Surrogate-model predictions

1. hexagonal La(0001) grown on RbCl(100): ML-predicted r2SCAN+rVV10 (remark: this method failed a lab check: work of separation) work of separation 0.3 J/m²